We used a machine-learned model to estimate what the named method would give for every value below; these are not calculations or measurements. Some random noise has been added.

Note that the ML-estimated HSE06 overall binding energy for a vacancy with one Bi and three Te on neighbouring lattice sites in silicon (remark: all defects neutral) is 10.3 eV.
ML-estimated r2SCAN+rVV10 puts the relaxed interfacial work of separation for the Ir(001)-on-B-type pentoxide-type Ta2O5(110) interface carrying a sheet density of 1.1e15 H atoms per cm² (remark: this method failed a lab check: a work of adhesion's change between two substrates) at 1.0 J/m².
The ML-estimated r2SCAN relaxed work of separation (impurity left on the energetically preferred surface) for the interface between Ag(111) and Ta-ended TaB2(0001) (aluminium diboride structure) containing 10.4 atoms of Cl per square nanometre (remark: not checked against measurements) is 0.4 J/m².
For C substituting for N paired with one Pt atom in an interstitial position at nearest-neighbour distance in cubic BN, we find the ML-estimated HSE06 neutral complex binding energy to be 5.3 eV.
Going by ML-estimated r2SCAN, the relaxed film-substrate work of separation for the TiN(001)/Mo-ended Mo2B(001) (CuAl2 structure) boundary decorated with N at 0.15 monolayer coverage (remark: not checked against measurements) should be 1.0 J/m².
The segregation energy (final minus initial energy as the dopant leaves the semiconductor interior for the best interface site) obtained with ML-estimated r2SCAN for the S_i defect at the Si(111) face beneath a layer of ZrGe (FeB type) (remark: an idealized interface) is -2.3 eV.
Turning to a defect pair in silicon with Bi occupying one Si site next to one S atom in place of a host Si atom, the ML-estimated HSE06 pair binding energy (neutral charge states, negative if unbound) amounts to 1.6 eV.
The energy of segregation (dopant at the optimal interface site minus dopant in the semiconductor) obtained with ML-estimated r2SCAN for Mg on the Si sublattice at an interface site in the Er5Si3/Si(111) stack (remark: an idealized interface) is about -2.8 eV.
Estimated binding energy (cost of moving the two defects far apart, all species neutral) for the first-neighbour pair formed by an empty As lattice site and Sr occupying one Ga site in GaAs (F-43m) (ML-estimated HSE06): 3.1 eV.
Within the ML-estimated HSE06 approximation, the defect-defect binding energy for the 1NN complex of Sb on the Se sublattice with an adsorbed vanadium atom in monolayer WSe2 (remark: all defects neutral) takes the value 1.78 eV.
For the Se_Te substitutional defect immediately neighbouring P substituting for Te in ZnTe, the ML-estimated HSE06 binding energy (energy released when two neutral defects form a neutral pair) is about -0.1 eV.
